A fitted model's guesses for known or invented materials.

ML-r2SCAN meta-GGA run on LaTaB (space group P63/mmc) finished: permittivity at 633 nm (ε2) = 22.1
ML-r2SCAN+U run on Ca2CrO8Rh (space group P2/m) finished: states at the Fermi level = 0.122 per eV per atom
ML-r2SCAN+rVV10 run on AgAu2O3F (space group P21/m) finished: Poisson ratio = 0.372
ML-r2SCAN+rVV10 run on CaO3SnSr4Te3 (space group P-3m1), calculated at 300 K finished: tunnelling percent of conductivity = 10.1